Surrogate-model predictions

Formula  Space group  System  Theory  Remark  Result
monoclinic ZrO2  P21/c  C on Zr's site next to Nb on Zr's site  surrogate HSE06  -  association energy (energy released on pairing) for Fermi level at the conduction band minimum -0.02 eV
monoclinic HfO2  P21/c  Lu on Hf's site next to N on O's site  ML-estimated HSE06  -  association energy (energy released on pairing) for Lu(Hf)′ + N(O)^•••• -> (Lu(Hf)-N(O))^••• 1.2 eV
low quartz (SiO2)  -  (Y(Si) + C(Si)) complex  surrogate HSE06  shallow levels aren't counted  E(+1/0) - E_VBM 1.06 eV
3C-SiC  -  (Te(Si) + Be(Si)) complex  surrogate HSE06  -  association energy (energy released on pairing) for neutral pair from neutral constituents 4.69 eV
bixbyite In2O3  -  (Vac(O) + Na(In)) complex  ML-estimated HSE06  -  association energy (energy released on pairing) for neutral pair from neutral constituents 5.36 eV
α-Al2O3  R-3c  Fe on Al's site next to S on O's site  ML-HSE06  shallow levels aren't counted  E(+2/+1) - E_VBM 1.52 eV
h-BN  -  (Zr(B) + Y(B)) complex  ML-estimated HSE06  -  association energy (energy released on pairing) for Y(B)^× + Zr(B)^× -> (Y(B)-Zr(B))^× 0.92 eV
ordered Hf0.5Zr0.5O2  Pc  (Sc(Zr) + Sc(Zr)) complex, an ordered alloy  ML-predicted HSE06  -  association energy (energy released on pairing) for Sc(Zr)^× + Sc(Zr)^× -> (Sc(Zr)-Sc(Zr))^× 1.02 eV